Estimated by a model fitted to DFT

hexagonal MoN (101̄0)/hexagonal NbAu₂ (112̄0) stack | ML-estimated r²SCAN+rVV10 | W_sep: 3.39 J m⁻²